triclinic C$_{10}$H$_{8}$Cl$_{2}$NaP$_{2}$ in P$\bar{1}$ by ML-r²SCAN+rVV10 → effective mass of holes 6.3 m_e
orthorhombic RbGdMgTe$_{3}$ in Cmcm by ML-r²SCAN+rVV10 → effective mass of holes 0.72 m_e
BePdO3 in C2/m by ML-r²SCAN+rVV10 → effective mass of holes 2.54 m_e
monoclinic Ti$_{3}$H$_{6}$N$_{4}$O in P2$_{1}$/c by ML-r²SCAN+rVV10 → effective mass of holes 2.23 m_e
cubic CsNiPO$_{4}$·6H$_{2}$O in F$\bar{4}$3m by ML-r²SCAN+U → effective mass of holes 12.7 m_e
Sr3Mn2O7 in I4/mmm by ML-r²SCAN+U → effective mass of holes 2.44 m_e
tetragonal KPuP$_{2}$S$_{6}$ in I4$_{1}$cd by ML-r2SCAN → effective mass of holes 15.6 m_e
orthorhombic Sr$_{4}$As$_{2}$O in Cmce by ML-r²SCAN+rVV10 → effective mass of holes 0.85 m_e
tetragonal Rb$_{4}$TlI$_{5}$ in I4/m by ML-r²SCAN+rVV10 → effective mass of holes 1.39 m_e
orthorhombic Cs$_{2}$ZnS$_{2}$ in Ibam by ML-r²SCAN+rVV10 → effective mass of holes 2.89 m_e
trigonal ordered InTe$_{0.5}$Se$_{0.5}$S in P31m by ML-r²SCAN+rVV10 → effective mass of holes 0.78 m_e
rhombohedral CuGa$_{2}$SbTe$_{2}$ in R32 by ML-HSE06 with spin-orbit coupling where it matters, averaged at 300 K, over all directions → average effective mass of holes with the HSE06 hybrid functional 0.312 m_e
orthorhombic ZnInAlO$_{4}$ in Imma by ML-r2SCAN → effective mass of holes 1.88 m_e
monoclinic C$_{12}$H$_{8}$NaMoCl$_{2}$O$_{4}$ in P2$_{1}$/m by ML-r²SCAN+rVV10 → effective mass of holes 13.0 m_e
tetragonal Be$_{10}$SnSe$_{8}$S$_{3}$ in I4$_{1}$/acd by ML-r2SCAN → effective mass of holes 0.69 m_e
rhombohedral InTi$_{2}$(AsO$_{4}$)$_{3}$ in R$\bar{3}$c by ML-r²SCAN+U → effective mass of holes 5.9 m_e
rhombohedral PbBa$_{2}$Ge$_{2}$O$_{8}$ in R$\bar{3}$m by ML-r2SCAN → effective mass of holes 4.5 m_e
cubic Dy$_{2}$Hf$_{2}$Ta$_{2}$As$_{2}$O$_{17}$ in Fd$\bar{3}$m by ML-r2SCAN → effective mass of holes 2.42 m_e
BaSrLa4F16 in P21/m by ML-r2SCAN → effective mass of holes 6.3 m_e
NaTi2N3 in I4/mmm by ML-r2SCAN → effective mass of holes 0.56 m_e
TiHgLi₂F₈ in I4̄, #82 by ML-r2SCAN → effective mass of holes 12.3 m_e
monoclinic BaCd$_{3}$Sn$_{4}$O$_{12}$ in Pm by ML-r2SCAN → effective mass of holes 3.8 m_e
monoclinic Co$_{3}$Ni$_{3}$As$_{4}$S$_{4}$O$_{28}$ in P2$_{1}$/m by ML-r²SCAN+U → effective mass of holes 15.2 m_e
tetragonal Cs$_{3}$SO$_{4}$F in P$\bar{4}$ by ML-r2SCAN → effective mass of holes 13.4 m_e